Estimates for ideal, clean interfaces

Within estimated r²SCAN+rVV10, the Pnma Ni$_3$B(001)/P$\bar{3}$m1 MgBr$_2$(0001) interface (remark: this method failed a lab check: work of separation) is found to have a work of separation (WoS) of 0.4 J/m^2.
Within estimated r²SCAN+rVV10, the P6$_3$/mmc Co(0001)/Fm$\bar{3}$m La(111) interface is found to have a work of separation (WoS) of 3.4 J/m^2.
Within estimated r²SCAN+rVV10, Fm-3m PtSn2(110) on I4/mmm Ba2ZrS4(001) (remark: this method failed a lab check: work of separation) is found to have a work of separation (WoS) of 0.6 J/m^2.
Within estimated r²SCAN+rVV10, the I4$_1$/amd ScVO$_4$(100)/R$\bar{3}$m CuRhO$_2$(10$\bar{1}$4) interface is found to have a work of separation (WoS) of 0.9 J/m^2.
the Pm$\bar{3}$m YPd$_3$(111)/P6$_3$/mmc Be(10$\bar{1}$0) interface was studied in estimated r²SCAN+rVV10, where its work of separation (WoS) equals 3.4 J/m^2.
Within estimated r²SCAN+rVV10, the Fm$\bar{3}$m Rh(110)/Fm$\bar{3}$m Pt(110) interface is found to have a work of separation (WoS) of 5.7 J/m^2.
Pm-3m AuZn(110) on Fm-3m InTe(111) was studied in estimated r²SCAN+rVV10, where its work of separation (WoS) equals 1.2 J/m^2.
Within estimated r²SCAN+rVV10, the Fm$\bar{3}$m PtIn$_2$(110)/Pm$\bar{3}$m Cu$_3$Au(100) interface is found to have a work of separation (WoS) of 2.5 J/m^2.
the R$\bar{3}$m NaScO$_2$(0001)/Fm$\bar{3}$m NaF(100) interface was studied in estimated r²SCAN+rVV10, where its work of separation (WoS) equals 0.5 J/m^2.
the Fm$\bar{3}$m Pb(100)/P4/nmm ZrSiSe(001) interface was studied in estimated r²SCAN+rVV10, where its work of separation (WoS) equals 0.6 J/m^2.
the Pa$\bar{3}$ PdAs$_2$(100)/Pnma SrRuO$_3$(010) interface was studied in estimated r²SCAN+rVV10, where its work of separation (WoS) equals 1.3 J/m^2.
the Cmcm Pd$_3$S(110)/P2/c ZnWO$_4$(010) interface was studied in estimated r²SCAN+rVV10 (remark: this method failed a lab check: work of separation), where its work of separation (WoS) equals 0.8 J/m^2.
I41/amd Sn(100) on R-3m Bi2Te2Se(0001) was studied in estimated r²SCAN+rVV10 (remark: this method failed a lab check: work of separation), where its work of separation (WoS) equals 0.4 J/m^2.
ε-TaN-structured TaN(11$\bar{2}$0) covered by La(001) was studied in estimated r²SCAN+rVV10 (remark: this method has passed no lab check, and failed one on pairs that react), where its interfacial cleavage energy equals 2.6 J/m^2.
Within estimated r²SCAN+rVV10, Fddd Ag2SO4(111) on C2/m Y2Si2O7(110) is found to have a work of separation (WoS) of 1.1 J/m^2.
Within estimated r²SCAN+rVV10, the ferroelectric orthorhombic ZrO2(100)/Tl2PtCl6(100) interface is found to have a work of separation (WoS) of 0.3 J/m^2.
CaWO$_4$(001) covered by Rh(111) was studied in estimated r²SCAN+rVV10 (remark: this method failed a lab check: a work of adhesion's change between two substrates), where its interfacial cleavage energy equals 0.8 J/m^2.
Within estimated r²SCAN+rVV10, R-3 CaPdF6(01-12) on Fm-3m LiF(100) is found to have a work of separation (WoS) of 0.2 J/m^2.
Within estimated r²SCAN+rVV10, Ta$_2$O$_5$(100) covered by Ca(111) (remark: this method failed a lab check: a work of adhesion's change between two substrates) is found to have an interfacial cleavage energy of 1.8 J/m^2.
Within estimated r²SCAN+rVV10, the Fm$\bar{3}$m YP(100)/Pnma SrCaGe(001) interface (remark: this method failed a lab check: work of separation) is found to have a work of separation (WoS) of 0.9 J/m^2.
Within estimated r²SCAN+rVV10, the Fd$\bar{3}$m ScNi$_2$(110)/Fm$\bar{3}$m Cu(100) interface is found to have a work of separation (WoS) of 3.8 J/m^2.
Within estimated r²SCAN+rVV10, the R$\bar{3}$m HgIn(10$\bar{1}$4)/P6/mmm TaB$_2$(10$\bar{1}$2) interface is found to have a work of separation (WoS) of 2.3 J/m^2.
Within estimated r²SCAN+rVV10, the Fm$\bar{3}$m Ag(100)/R$\bar{3}$m PdCoO$_2$(01$\bar{1}$5) interface is found to have a work of separation (WoS) of 2.1 J/m^2.
Within estimated r²SCAN+rVV10, the Fm$\bar{3}$m CaO(100)/I4/mmm Ba$_4$Sb$_2$O(001) interface is found to have a work of separation (WoS) of 0.5 J/m^2.
Within estimated r²SCAN+rVV10, the P4/mbm Mo$_3$B$_2$(100)/I$\bar{4}$3m Ca$_4$Al$_6$O$_{13}$(100) interface (remark: this method failed a lab check: work of separation) is found to have a work of separation (WoS) of 1.6 J/m^2.
the Pm$\bar{3}$m LuMg(110)/C2/c MgGeO$_3$(110) interface was studied in estimated r²SCAN+rVV10 (remark: this method failed a lab check: work of separation), where its work of separation (WoS) equals 2 J/m^2.
Within estimated r²SCAN+rVV10, the P4/mcc TaTe$_4$(100)/Fd$\bar{3}$m LaPt$_2$(111) interface is found to have a work of separation (WoS) of 2.6 J/m^2.
the P6/mmm LaZn$_5$(0001)/Pm$\bar{3}$m PdCu$_3$(111) interface was studied in estimated r²SCAN+rVV10, where its work of separation (WoS) equals 3.3 J/m^2.
brookite-structured TiO$_2$(110) covered by Pd(111) was studied in estimated r²SCAN+rVV10 (remark: this method failed a lab check: a work of adhesion's change between two substrates), where its interfacial cleavage energy equals 1 J/m^2.
I4/mmm Gd2BiO2(101) on I4/mmm In(001) was studied in estimated r²SCAN+rVV10, where its work of separation (WoS) equals 0.8 J/m^2.
Within estimated r²SCAN+rVV10, Si-terminated Mo$_3$Si(110) covered by Ti(0001) (remark: this method has passed no lab check, and failed one on pairs that react) is found to have an interfacial cleavage energy of 4.7 J/m^2.
the Cmcm TaB(010)/I4/mmm RbAgO(110) interface was studied in estimated r²SCAN+rVV10 (remark: this method failed a lab check: work of separation), where its work of separation (WoS) equals 2.4 J/m^2.